Surrogate-model predictions

| crystal | space group | case | method | remark | result |
|---|---|---|---|---|---|
| polar orthorhombic HfO2 | - | Lu_Hf with a neighbouring V_Hf in charge state -5 | estimated r2SCAN | - | activation energy for migration 2.94 eV |
| HfZrO4 | Pc | extra, interstitial F atom beside F in place of one O atom, an ordered alloy | ML-predicted HSE06 | shallow levels aren't counted | E_C − ε(+1/0) 4.77 eV |
| ZrO2 | P21/c | Cd_i^+2, monoclinic | ML-HSE06 | - | activation energy for migration 2.25 eV |
| bixbyite In2O3 | Ia-3 | complex of B on the In site and a C atom occupying an O site | ML-predicted HSE06 | shallow levels aren't counted | transition level below conduction band (+6/+4) 1.16 eV |
| crystalline InGaZnO4, with Ga and Zn ordered in rows | - | Hf at a site normally held by In next to Na on the Ga sublattice | estimated HSE06 | shallow levels aren't counted | transition level above valence band (+1/0) 0.48 eV |
| α-Ge | - | O at an interstitial site as a nearest neighbour of interstitial Fe | ML-HSE06 | - | defect-pair binding energy for Fe_i(+1) + O_i(0) → Fe_i–O_i(+1) 0.41 eV |
| 2H-WS2 | P63/mmc | Nb_W-Si_W pair | ML-predicted HSE06 | - | energy released by the reaction Nb_W(-1) + Si_W(-2) → Nb_W–Si_W(-3) -1.04 eV |
| β-Ga2O3 | C2/m | 1NN complex of Al occupying one Ga site with the Mo-on-Ga substitution | ML-predicted HSE06 | shallow levels aren't counted | transition level above valence band (+1/0) 3.13 eV |
| alpha-Al2O3 | R-3c | complex of a C_O substitution and a Co interstitial | ML-estimated HSE06 | shallow levels aren't counted | position of the +2/+1 level above the VBM 2.71 eV |
| rutile SnO2 | - | nearest-neighbor pair of interstitial Mn and substitutional F on the O sublattice | estimated HSE06 | shallow levels aren't counted | E(+3/+2) − E_VBM 1.7 eV |
| wurtzite AlN | - | complex of a single Cr interstitial and a single La atom replacing Al at nearest-neighbour separation | ML-predicted HSE06 | - | E_B (neutral) 0.48 eV |
| zinc-blende GaP | - | Cd on Ga's site next to interstitial Cu | estimated HSE06 | - | pair binding energy (Cd_Ga(-1) + Cu_i(+1) → Cd_Ga–Cu_i(0)) 0.59 eV |
| 3C-SiC | - | Pd-on-C substitution in the first coordination shell of N substituting for C | surrogate HSE06 | - | association energy for N_C(+1) + Pd_C(0) → N_C–Pd_C(+1) 0.27 eV |
| hexagonal lanthana | #164 | Ta incorporated on the La sublattice next to interstitial vanadium | ML-DFT-HSE06 | shallow levels aren't counted | ε(2-/-) − E$_v$ 5.02 eV |
| zircon-type ZrSiO4 | - | Ga_Zr-Ta_Zr complex | surrogate HSE06 | shallow levels aren't counted | transition level above valence band (-1/-2) 5.95 eV |
| 2H-MoS2 | P63/mmc | Ga substituting for S paired with substitutional O on the S sublattice | ML-estimated HSE06 | - | binding energy for Ga_S(-1) + O_S(0) → Ga_S–O_S(-1) 0.21 eV |
| cubic Sc2O3 | Ia-3 | Re on Sc's site next to interstitial N | surrogate HSE06 | - | neutral binding energy 2.82 eV |
| c-BAs | - | arsenic atom occupying a boron site next to magnesium in place of one boron atom | ML-HSE06 | shallow levels aren't counted | transition level above valence band (0/-1) 1.63 eV |
| wurtzite BeO | - | Sr_Be-V_O complex | ML-estimated HSE06 | - | complex binding energy for total charge 0 2.48 eV |
| rhombohedral LaAlO3 | R-3c | Y-on-Al substitution directly beside one K atom in an interstitial position | ML-HSE06 | - | Fermi-level-dependent binding energy at the valence band's top -0.15 eV |
| silicon | - | nearest-neighbour configuration of one Cu atom in place of a host Si atom and substitutional Sn on the Si site | estimated HSE06 | shallow levels aren't counted | 0/-1 ionization level above the VBM 0.51 eV |
| wurtzite GaN | - | O on N's site next to Y on Ga's site | surrogate HSE06 | - | binding energy with pair and constituents neutral 0.45 eV |
| InP | F-43m | vacancy-mediated Cl diffusion, zinc-blende, on P's site, paired with a vacancy of P, charge +3 | ML-r2SCAN | - | rate-limiting migration barrier 2.23 eV |
| alpha-quartz GeO2 | P3121 | Na_Ge substitutional defect as a nearest neighbour of the Lu-on-Ge substitution | surrogate HSE06 | - | neutral complex dissociation energy 2.45 eV |